Estimates for ideal, clean interfaces

ML-estimated r2SCAN+rVV10 gives Fd-3m LaRh2(111) on P6_3/mmc beryllium(0001) a work of separation per unit area of 2.8 J/m2.